Surrogate-model predictions

* HfZrO4 [Pc], nearest-neighbour configuration of the W_Hf substitutional defect and Fe on the Zr sublattice, an ordered alloy: ML-estimated HSE06 (remark: shallow levels aren't counted) position of the +1/0 level above the VBM 2.87 eV
* bixbyite In2O3 [Ia-3], N substituting for O beside B substituting for In: ML-HSE06 complex binding energy, B_In(+1) + N_O(+4) → B_In–N_O(+5) 1.86 eV